Neural-network predictions for possibly hypothetical materials (not first-principles results).

Formula & Symmetry & Functional & Electron polaron effective mass [m0] \\
\hline
RaMg2As2 & P-3m1 & ML-r2SCAN+rVV10 and r2SCAN & 0.44 \\
rhombohedral Al3As5Ba3 & R-3c, rhombohedral & ML-r2SCAN+rVV10 and r2SCAN & 2.91 \\
C8H10Li4O13 & C2221 & ML-r2SCAN+rVV10 and r2SCAN & 11.3 \\
orthorhombic BaS4Y2 & Cmc2_1, orthorhombic & ML-r²SCAN & 0.82 \\
monoclinic Lu2Mo4O15 & P2_1/c, monoclinic & ML-r²SCAN & 8.9 \\
TeWO4 & Cc & ML-r²SCAN & 2.01 \\
monoclinic BiS3Sc & P2_1/m, monoclinic & ML-r2SCAN+rVV10 and r2SCAN & 0.97 \\
triclinic Ir2K3Se14Sm3W2 & P-1, triclinic & ML-r2SCAN+rVV10 and r2SCAN & 2.17 \\
tetragonal AsCsH4N2O2 & P4_32_12, tetragonal & ML-r²SCAN & 0.99 \\
chalcopyrite silver aluminum telluride & - & ML-r2SCAN+rVV10 and r2SCAN & 0.137 \\
HoNd2O4F & P4/mmm & ML-r²SCAN & 1.11 \\
tetragonal Al3As2LiSe2 & P-4m2, tetragonal & ML-r²SCAN & 0.45 \\
monoclinic ordered LaAgSe1.5S0.5 & Cm, monoclinic & ML-r²SCAN & 0.53 \\
orthorhombic HN2Ta & P2_12_12_1, orthorhombic & ML-r²SCAN & 0.94 \\
rhombohedral B2O6SrZr & R-3c, rhombohedral & ML-r²SCAN & 6.6 \\
orthorhombic Ba2BiFeSb & Cmc2_1, orthorhombic & ML-r2SCAN+rVV10 and r2SCAN & 0.82 \\
Sr2ZnMoO6 & Fm-3m & ML-r²SCAN & 4.1 \\
TlSmS2 & R-3m & ML-r2SCAN+rVV10 and r2SCAN & 1.65 \\
orthorhombic AgSeSrTe2Y & Cmcm, orthorhombic & ML-r2SCAN+rVV10 and r2SCAN & 0.71 \\
ScO(ClO3) & Pcca & ML-r2SCAN+rVV10 and r2SCAN & 11.1 \\
orthorhombic CuMn2S3 & Ibam, orthorhombic & ML-r2SCAN+rVV10 and r2SCAN & 1.11 \\
monoclinic Mg3N6Sc2SeTi2 & P2_1, monoclinic & ML-r²SCAN & 1.13 \\
orthorhombic AlGeKTe & I2_12_12_1, orthorhombic & ML-r²SCAN & 0.47 \\
orthorhombic HoISe & Pmmn, orthorhombic & ML-r2SCAN+rVV10 and r2SCAN & 0.99 \\
Ag4CdGe2S7 & Cc & ML-r²SCAN & 0.206 \\
trigonal thallium molybdate (Tl2MoO4) & P-3m1, trigonal & ML-r²SCAN & 4.8 \\
tetragonal ordered Be2PdSe2.5S0.5 & P-4m2, tetragonal & ML-r2SCAN+rVV10 and r2SCAN & 0.49 \\
monoclinic Ge3NaSe11Y & C2/m, monoclinic & ML-r2SCAN+rVV10 and r2SCAN & 1.12 \\
monoclinic Ag2Hf2MgNiS6 & C2/c, monoclinic & ML-r²SCAN & 1.14 \\
orthorhombic As2Ba2Mg & Ibam, orthorhombic & ML-r2SCAN+rVV10 and r2SCAN & 0.48 \\
cubic CdK4NpO12U2 & Im-3m, cubic & ML-r²SCAN & 8.7 \\
tetragonal O4Sr2Zr & I4/mmm, tetragonal & ML-r²SCAN & 1.53 \\